Surrogate-model predictions

The first-neighbour pair formed by W on the Zr sublattice and one Sc atom in place of a host Zr atom in monoclinic ZrO2 was studied in surrogate HSE06 (remark: shallow levels aren't counted), where its ε(-1/-2) referenced to the valence band edge equals 5 eV.

Within estimated HSE06, the Ag_Si-Nb_Si complex in diamond cubic Si (Fd-3m) (remark: shallow levels aren't counted) is found to have a transition level above valence band (+1/0) of 0.33 eV.

A vacancy of Be next to interstitial K in wurtzite BeO was studied in surrogate HSE06 (remark: shallow levels aren't counted), where its transition level above valence band (+1/0) equals 1.13 eV.

Within ML-HSE06, interstitial N and one H atom in an interstitial position on neighbouring sites in alpha-Al2O3 (R-3c) (remark: shallow levels aren't counted) is found to have a ε(+4/+3) − E_V of 0.02 eV.

Within ML-predicted HSE06, an I_Te substitution beside boron at a cadmium site in cubic CdTe (remark: shallow levels aren't counted) is found to have a +2/0 charge-state transition energy above the VBM of 1.36 eV.

Within surrogate HSE06, the W_Zr-Zn_Zr pair in HfZrO4 (Pc) (an ordered alloy) (remark: shallow levels aren't counted) is found to have an energy of the 0/-1 transition above the valence band top of 3.55 eV.

The nearest-neighbour configuration of Li at a site normally held by Ti and the Ba-on-Ti substitution in anatase TiO2 was studied in ML-HSE06 (remark: shallow levels aren't counted), where its energy of the -1/-3 transition above the valence band top equals 1.77 eV.

Within ML-HSE06, the N_Si-Se_Si pair in zinc-blende SiC (remark: shallow levels aren't counted) is found to have a +2/+1 level relative to the VBM of 1.27 eV.

The Se_O-V_Mg complex in MgO (Fm-3m) was studied in estimated HSE06 (remark: shallow levels aren't counted), where its transition level above valence band (+3/+2) equals 0.53 eV.

One Cl atom in place of a host As atom paired with the Be interstitial at nearest-neighbour distance in zinc-blende AlAs was studied in ML-predicted HSE06 (remark: shallow levels aren't counted), where its ε(+1/0) − E_V equals 1.39 eV.

Within surrogate HSE06, a complex of a C interstitial and interstitial Mn in zinc-blende GaAs (F-43m) (remark: shallow levels aren't counted) is found to have a transition level above valence band (0/-1) of 1.1 eV.

Within ML-estimated HSE06, the O monovacancy in the first coordination shell of one H atom in an interstitial position in α-quartz SiO2 (P3221) (remark: shallow levels aren't counted) is found to have a thermodynamic 0/-1 level above the valence band of 5.58 eV.

Within estimated HSE06, a complex of an In_Si substitution and titanium in place of one silicon atom in β-Si3N4 (P63/m) (remark: shallow levels aren't counted) is found to have a thermodynamic charge transition level (-2/-3) from the valence band of 5.77 eV.

A Zn_Y substitution beside Ga on the Y site in cubic Y2O3 (Ia-3) was studied in ML-HSE06 (remark: shallow levels aren't counted), where its +1/0 ionization level above the VBM equals 1.05 eV.

Within ML-predicted HSE06, Zn on Al's site next to interstitial Mn in wurtzite AlN (remark: shallow levels aren't counted) is found to have a position of the 0/-1 level above the VBM of 3.97 eV.

Within ML-HSE06, the Be-on-Ga substitution with substitutional Na on the Ga site as its nearest neighbour in wurtzite GaN (remark: shallow levels aren't counted) is found to have a ε(-1/-2) − E_V of 1.14 eV.

Cd on Hf's site next to interstitial Cr in monoclinic HfO2 was studied in ML-estimated HSE06 (remark: shallow levels aren't counted), where its +1/0 level, VBM-referenced equals 2.75 eV.

Within ML-predicted HSE06, interstitial Cl and Ga substituting for P on neighbouring sites in zinc-blende InP (F-43m) (remark: shallow levels aren't counted) is found to have a transition level above valence band (+1/0) of 0.59 eV.

Within ML-HSE06, the Ag_Si-Te_N pair in orthorhombic Si2N2O (remark: shallow levels aren't counted) is found to have a -1/-2 charge-state transition energy above the VBM of 3.28 eV.

Within surrogate HSE06, the Sn_Ge-F_i pair in rutile GeO2 (remark: shallow levels aren't counted) is found to have a +1/0 thermodynamic level (from VBM) of 0.34 eV.

Within ML-estimated HSE06, Cl on O's site next to Na on Ga's site in β-Ga2O3 (remark: shallow levels aren't counted) is found to have a transition level above valence band (+1/0) of 0.95 eV.

Within ML-estimated HSE06, bismuth replacing a germanium atom next to a Li_i interstitial in diamond-cubic Ge (remark: shallow levels aren't counted) is found to have a transition level above valence band (+2/0) of 0.58 eV.

Hf occupying one La site and the Cl interstitial side by side in rhombohedral perovskite LaAlO3 was studied in ML-estimated HSE06 (remark: shallow levels aren't counted), where its (+2/+1) level measured from the valence band maximum equals 1.96 eV.

Within estimated HSE06, a nearest-neighbor pair of substitutional lanthanum on the zinc sublattice and calcium replacing a gallium atom in crystalline InGaZnO4, with Ga and Zn ordered in rows (remark: shallow levels aren't counted) is found to have a ε(+1/0) above the valence band maximum of 0.29 eV.